Machine-learning estimates, not calculations

| formula | case | functional | binding energy in the neutral charge state [eV] |
|---|---|---|---|
| Hf0.5Zr0.5O2 in hafnia's polar orthorhombic form, with Hf and Zr in alternate (001) planes | nearest-neighbor pair of titanium in place of one hafnium atom and a P_Zr substitution | estimated HSE06 | 1.35 |